Surrogate-model predictions (not calculations).

crystal, method, remark, volumetric mass density [g/cc]
Nb-Pb-O glass (cation ratio Nb:Pb = 80:20), ML-r2SCAN+rVV10, a learned potential made the glass, 5.0
amorphous La42Ge25Al18Zr15 oxynitride with 34% N, ML-r2SCAN+rVV10, a learned potential made the glass, 5.4
"C-B-Y glass (41 at.% B and 5 at.% Y, balance C)", ML-r²SCAN, a learned potential made the glass, 4.5
amorphous Ge37S40Te23, ML-r2SCAN+rVV10, a learned potential made the glass, 4.0
"Te-Ga-In glass (32 at.% Ga and 15 at.% In, balance Te)", ML-r2SCAN+rVV10, a learned potential made the glass, 5.5
silicon zirconium barium oxide glass (Si0.55Zr0.37Ba0.08O1.92), ML-r2SCAN+rVV10, a learned potential made the glass, 3.7
"non-crystalline Ni-Ta-La (23 at.% Ta and 17 at.% La, balance Ni)", ML-r²SCAN, a learned potential made the glass, 10.2
(Ga0.62B0.38)2O3 glass, ML-r2SCAN+rVV10, a learned potential made the glass, 4.1
(Hf0.41Ti0.28Zr0.16Ge0.15)O2 glass, ML-r2SCAN+rVV10, a learned potential made the glass, 6.6
silicon zinc oxide glass (Si0.53Zn0.47O1.53), ML-r2SCAN+rVV10, a learned potential made the glass, 3.5
silicon titanium aluminum oxide glass (Si0.39Ti0.35Al0.26O1.87), ML-r2SCAN+rVV10, a learned potential made the glass, 2.9
"Te-S-Sb-Ge glass (32 at.% S, 11 at.% Sb and 6 at.% Ge, balance Te)", ML-r2SCAN+rVV10, a learned potential made the glass, 4.8
amorphous Zr48Ni47P5, ML-r²SCAN, a learned potential made the glass, 7.4
Al20.5Hf13.4Zr10.7O8.3N47.1 glass, ML-r2SCAN+rVV10, a learned potential made the glass, 6.2
"Se-Zr-In-S glass (18 at.% Zr, 16 at.% In and 1 at.% S, balance Se)", ML-r2SCAN+rVV10, a learned potential made the glass, 5.2
Li42.1Si13.3O38.3N6.2 glass, ML-r2SCAN+rVV10, a learned potential made the glass, 2.5
amorphous Zr39Y38Nb23 oxide, ML-r2SCAN+rVV10, a learned potential made the glass, 5.3
indium magnesium gallium oxide glass (In0.7Mg0.15Ga0.15O1.425), ML-r2SCAN+rVV10, a learned potential made the glass, 6.3
amorphous In49Zn33Sn18 oxide, ML-r2SCAN+rVV10, a learned potential made the glass, 6.5
Zn-Ga-Sn-O glass (cation ratio Zn:Ga:Sn = 81:17:2), ML-r2SCAN+rVV10, a learned potential made the glass, 5.5
"Te-S-Si glass (40 at.% S and 12 at.% Si, balance Te)", ML-r2SCAN+rVV10, a learned potential made the glass, 4.1
(Bi0.68Al0.32)2O3 glass, ML-r2SCAN+rVV10, a learned potential made the glass, 7.3
amorphous Zn40Mg24W20In16 oxide, ML-r2SCAN+rVV10, a learned potential made the glass, 5.9
amorphous Si40P60, ML-r2SCAN+rVV10, a learned potential made the glass, 2.9